Learned estimates of DFT results.

Q: What does ML-RPBE give for a (001)-oriented surface of Pt4Pd8La (space group I4/mmm)?
A: The RPBE-calculated hydrogen adsorption energy ΔE_H* is -0.5 eV.

Q: What does an ML model of the study of adsorption in HSE06 (starting from r2SCAN's structures) give for a (010)-oriented surface of ordered Hf1.5Ti1.5TlN2 (space group Immm)?
A: The H adsorption energy (HSE06) is -0.5 eV.

Task: estimate the ML-RPBE result for a (001)-oriented surface of ordered Ta2.4Nb1.6VGa3 (space group C2/m).
Answer: DFT-RPBE OH adsorption energy -1.6 eV

Q: What does ML-r²SCAN give for a (111)-oriented surface of PdZn3 (space group Pm-3m)?
A: The r2SCAN E_ad(OH) is -0.3 eV.

Task: estimate the ML-RPBE result for a (010)-oriented surface of BiZr3 (space group Cmcm).
Answer: DFT-RPBE CO adsorption energy -2.7 eV

Task: estimate the ML-BEEF-vdW, on RPBE's structures result for a (001)-oriented surface of Ti6CuRh5 (space group Pmmn).
Answer: adsorption energy ΔE_Cl calculated with the BEEF-vdW functional -1.9 eV

Q: What does ML-BEEF-vdW, on RPBE's structures give for a (10-11)-oriented surface of YZr2N (space group P63/mmc)?
A: The adsorption energy ΔE_O calculated with the BEEF-vdW functional is -3.7 eV.

Task: estimate the ML-RPBE result for a (001)-oriented surface of In9Zn26Mg13 (space group Pmm2).
Answer: RPBE-calculated hydrogen adsorption energy ΔE_H* 0.3 eV

Task: estimate the ML model of the study of adsorption in HSE06 (starting from r2SCAN's structures) result for a (112)-oriented surface of Re7Li (space group I4/mmm).
Answer: H adsorption energy (HSE06) -1.1 eV

Q: What does an ML model of the study of adsorption in HSE06 (starting from r2SCAN's structures) give for a (001)-oriented surface of PtGa3N (space group Pmma)?
A: The ΔE_ads(H2O) at the HSE06 level is -0.5 eV.

Task: estimate the ML-RPBE result for a (001)-oriented surface of Ga5In6Zn2 (space group Pmm2).
Answer: RPBE-calculated nitrogen adsorption energy ΔE_N* 1.0 eV

Task: estimate the ML-r²SCAN result for a (114)-oriented surface of MoW4V4 (space group I4/mmm).
Answer: adsorption energy E_ads of H at the r2SCAN level -1.1 eV

Task: estimate the ML-BEEF-vdW, on RPBE's structures result for the (121) surface of Dy2Si2Ni6Pd (space group I4/m).
Answer: adsorption energy ΔE_O calculated with the BEEF-vdW functional -1.2 eV

Task: estimate the ML-RPBE result for a (001)-oriented surface of Sr6TeAu3 (space group P21/c).
Answer: RPBE-calculated hydrogen adsorption energy ΔE_H* -0.5 eV

Q: What does ML-RPBE give for a (0001)-oriented surface of Zn3S4 (space group R-3m)?
A: The RPBE-calculated nitrogen adsorption energy ΔE_N* is 1.7 eV.

Task: estimate the ML model of the study of adsorption in HSE06 (starting from r2SCAN's structures) result for a (100)-oriented surface of CdO (space group F-43m).
Answer: H adsorption energy (HSE06) -0.7 eV